Output of a DFT surrogate for materials that may not exist (not simulated directly).

ML-r2SCAN+rVV10 with HSE06 band edges run on P-3m1 Ba5Nb4O15 (0001)/P-4m2 CdZnTe2 (001) [zincblende (100)] junction, lattice match 2 finished: barrier height for holes going from Ba5Nb4O15 to CdZnTe2 = -2.8 eV
ML-r2SCAN+rVV10 with HSE06 band edges run on F-43m VFeSb (110)/I4/m Ba2CaWO6 (112) junction, lattice match 3 finished: barrier height for holes going from VFeSb to Ba2CaWO6 = 3.2 eV
ML-r2SCAN+rVV10 with HSE06 band edges run on Pnma SrTa2O6 (100)/P-3m1 La2O2S (01-11) junction finished: barrier height for holes going from SrTa2O6 to La2O2S = -2.1 eV
ML-r2SCAN+rVV10 with HSE06 band edges run on R-3m TlSbTe2(0001) on R-3m NaYS2(10-14) finished: barrier height for holes going from TlSbTe2 to NaYS2 = 2.0 eV
ML-r2SCAN+rVV10 with HSE06 band edges run on P3_121 Se (10-10)/C2/c Nb2O5 (001) junction finished: barrier height for holes going from Se to Nb2O5 = 3.1 eV
ML-r2SCAN+rVV10 with HSE06 band edges run on P-3m1 MgO2H2(0001) on R-3c AlBO3(10-14) finished: barrier height for holes going from MgO2H2 to AlBO3 = 2.5 eV
ML-r2SCAN+rVV10 with HSE06 band edges run on P-1 HfZrO4 (001) [baddeleyite (001)]/F-43m BP (110) junction finished: barrier height for holes going from HfZrO4 to BP = -3.3 eV
ML-r2SCAN+rVV10 with HSE06 band edges run on Fm-3m SrTe (100)/P2_12_12_1 As2O5 (100) junction finished: barrier height for holes going from SrTe to As2O5 = 3.3 eV
ML-r2SCAN+rVV10 with HSE06 band edges run on I4_1/a SrAu2O4 (110)/Pbcn MgNb2O6 (100) junction finished: barrier height for holes going from SrAu2O4 to MgNb2O6 = 1.4 eV
ML-r2SCAN+rVV10 with HSE06 band edges run on P6_3mc GaN (10-10)/P2_1/m TiS3 (001) junction finished: barrier height for holes going from GaN to TiS3 = -0.3 eV
ML-r2SCAN+rVV10 with HSE06 band edges run on I-43m Li3NbO4 (100)/Pnma Sb2S3 (101) junction finished: barrier height for holes going from Li3NbO4 to Sb2S3 = -1.7 eV
ML-r2SCAN+rVV10 with HSE06 band edges run on Fm-3m BaO (100)/Pnma Ca3AsN (100) junction finished: barrier height for holes going from BaO to Ca3AsN = -2.4 eV